ML-r2SCAN gives hexagonal Nb₃Se₃S [P6₃/m, no. 176] a Drude plasma frequency of 1.76 eV.
ML-r2SCAN predicts that the (101̄) surface plane of triclinic Sc₂Al₄O₉ [P1̄, no. 2] has a VBM depth below vacuum of 6.50 eV.
ML-r2SCAN gives orthorhombic Rb₃TcO₄ [Pmn2₁, no. 31] an average electron effective mass of 6.1 m_0.
ML-r2SCAN+rVV10 with HSE06 band edges predicts that CsBr(110)/SrGd₂O₄(100) (remark: 4f levels left out) has a valence band offset Ev(CsBr) − Ev(SrGd₂O₄) of -0.81 eV.
ML-r2SCAN gives the (010) surface plane of orthorhombic UIr₂Si₂ [Amm2, no. 38] a surface formation energy of 1.93 J/m^2.
ML-r2SCAN predicts that cubic Hf₂NbIn [Fm3̄m, no. 225] has a predicted band gap of 0.00 eV.
ML-HSE06 with spin–orbit coupling gives an In₀.₁₈₇₅Al₀.₀₆₂₅Ga₀.₇₅As/In₀.₁₂₅Al₀.₁₂₅Ga₀.₇₅P heterostructure, strained to GaP (001) (remark: this method failed a lab check) a valence band offset Ev(In₀.₁₈₇₅Al₀.₀₆₂₅Ga₀.₇₅As) − Ev(In₀.₁₂₅Al₀.₁₂₅Ga₀.₇₅P) of 0.77 eV.
ML-r2SCAN+rVV10 gives a-Si–Al–O–N (26.1 at.% Si, 14.7 at.% Al, 29.6 at.% O and 29.6 at.% N) (remark: a learned potential made the glass) a mass density of 2.91 g/cm^3.